Estimates for ideal, clean interfaces

compound; theory; remark; result
tetragonal FePt(001) on a cubic BaSnO3(100) substrate; ML-predicted r2SCAN+rVV10; this method failed a lab check: work of separation; separation work 2.25 J m⁻²
cubic HfRu(110) on an orthorhombic SrCaSi(001) substrate; ML-predicted r2SCAN+rVV10; this method failed a lab check: work of separation; separation work 1.91 J m⁻²
trigonal Tm2O2S(0001) on a hexagonal InGaO3(10-12) substrate; ML-predicted r2SCAN+rVV10; -; separation work 1.33 J m⁻²
Ni(001) on top of YAlO3(010); ML-predicted r2SCAN+rVV10; this method failed a lab check: a work of adhesion's change between two substrates; ideal work of separation (W_sep) 2.31 J m⁻²
hexagonal Sr(10-10) on a hexagonal Be(10-10) substrate; ML-predicted r2SCAN+rVV10; -; separation work 2.01 J m⁻²
Cmcm YSi(001) on P-3m1 Sc2C(10-10); ML-predicted r2SCAN+rVV10; -; separation work 1.64 J m⁻²
cubic SrMg(111) on a monoclinic MnPS3(001) substrate; ML-predicted r2SCAN+rVV10; this method failed a lab check: work of separation; separation work 1.14 J m⁻²
orthorhombic LaRh(010) on an α-Al(111) substrate; ML-predicted r2SCAN+rVV10; -; separation work 2.08 J m⁻²